Rough figures, taken from calculations and perturbed at random

approximate HSE06 run on m-HfO₂, (W_Hf–Sr_Hf) defect complex finished: binding energy E_b for Sr_Hf²⁻ + W_Hf⁺ → (Sr_Hf–W_Hf)⁻ (positive = bound) = 0.8 eV
approximate HSE06 run on wurtzite GaN, (Ca_Ga–As_N) defect complex (remark: As_N–Ca_Ga can rearrange into a lower defect) finished: binding energy E_b for As_N⁰ + Ca_Ga⁻ → (As_N–Ca_Ga)⁻ (positive = bound) = -0.57 eV
approximate HSE06 run on α-Al2O3 [R-3c], Hf on Al's site next to Si on Al's site (remark: Hf_Al–Si_Al(-4) can rearrange into a lower defect; some electrons of Hf_Al–Si_Al(-4) may be the host's own) finished: (2-/4-) charge transition level above the VBM = 7.7 eV
approximate HSE06 run on diamond cubic Si [Fd-3m], (Nᵢ–N_Si) defect complex finished: binding energy E_b for N_Si⁰ + Nᵢ⁰ → (N_Si–Nᵢ)⁰ (positive = bound) = 2.13 eV